Q: What does ML-r²SCAN with HSE06 band edges give for V_Sn in Ag2BeSnSe4 (I-4) (remark: further charges may be stable)?
A: The (0/−1) acceptor level above the valence band is 1.1 eV.